Estimated by a model fitted to DFT

Crystal, Space group, Case, Theory, Result
bulk 2H-MoS2, -, complex of interstitial Cu and Cl occupying one S site at nearest-neighbour separation, ML-estimated HSE06, binding energy of the pair in charge state 0 0.46 eV
α-quartz SiO2, -, complex of Lu substituting for Si and a single C atom replacing O at nearest-neighbour separation, ML-estimated HSE06, fixed-charge binding energy (q = -1) -0.12 eV
alpha-GaN, -, interstitial Cr next to interstitial N, ML-predicted HSE06, neutral binding energy 2.22 eV
diamond cubic Si, Fd-3m, "interstitial Cl next to interstitial vanadium (V, which isn't a vacancy)", ML-hybrid DFT (HSE06), Eb (positive if bound) for neutral pair from neutral constituents 1.41 eV
HfZrO4, Pc, "W at a site normally held by Zr paired with Lu occupying one Zr site at nearest-neighbour distance, an ordered alloy", estimated HSE06, binding energy (Fermi level at the host's own trapped hole's level) 0.07 eV
2H-WSe2, -, nearest-neighbor pair of Zr in place of one W atom and Si at a Se site, surrogate HSE06, binding energy (attraction positive) for Si_Se(0) + Zr_W(-2) → Si_Se–Zr_W(-2) -0.01 eV
zinc-blende GaAs, -, first-neighbour pair formed by Sr at a site normally held by Ga and Ca at a site normally held by Ga, ML-predicted HSE06, pair binding energy for a Fermi level at the valence band's top 0.38 eV
zinc-blende CdTe, F-43m, Ti substituting for Cd beside Ag substituting for Cd, ML-predicted HSE06, energy gain upon Ag_Cd(-1) + Ti_Cd(0) → Ag_Cd–Ti_Cd(-1) 0.04 eV
4H-SiC, -, nearest-neighbour configuration of In on the Si sublattice and substitutional Sn on the Si site, ML-estimated HSE06, complex binding energy for total charge -1 -0.15 eV
bulk hexagonal BN, -, As on N's site next to La on B's site, ML-HSE06, binding energy with pair and constituents neutral 0.54 eV
monoclinic HfO2, -, substitutional Na on the Hf sublattice next to Zr replacing a Hf atom, surrogate HSE06, reaction energy gain for Na_Hf(-3) + Zr_Hf(0) → Na_Hf–Zr_Hf(-3) 0.07 eV
C, Fd-3m, Al_C substitution next to Bi at a C site, ML-HSE06, binding energy of the complex formed via Al_C(-1) + Bi_C(0) → Al_C–Bi_C(-1) 0.17 eV